| crystal | symmetry | functional | remark | r²SCAN energy gap without spin-orbit interaction [eV] |
|---|---|---|---|---|
| triclinic C₂₂H₁₆Au₄N₁₄O₁₂ | P1̄ | ML-r²SCAN | - | 2.0 |
| Sr16HgHf7O32 | P2/m | ML-r²SCAN | - | 1.5 |
| monoclinic S₁₀H₁₄FN₅O₅ | P2₁ | ML-r²SCAN | - | 3.4 |
| Sr2CdBiP | P21/m | ML-r²SCAN | - | 0.6 |
| tetragonal ordered Hf₀.₆Zr₀.₄SiO₄ | I4₁/a | ML-r²SCAN | - | 5.0 |
| K3TmSi2O7 | P63/mcm | ML-r²SCAN | 4f levels left out | 4.3 |
| Sn3TiO8 | P3221 | ML-r²SCAN | - | 3.1 |
| monoclinic La₂ScAlS₆ | P2₁/c | ML-r²SCAN | - | 2.2 |
| GeOSe | Cc | ML-r²SCAN | - | 2.1 |
| triclinic C₁₈H₁₉FeO | P1̄ | ML-r²SCAN | - | 2.3 |
| orthorhombic GeOS | I2₁2₁2₁ | ML-r²SCAN | - | 3.0 |
| Li6O(PO4)Cl | F-43m | ML-r²SCAN | - | 6.2 |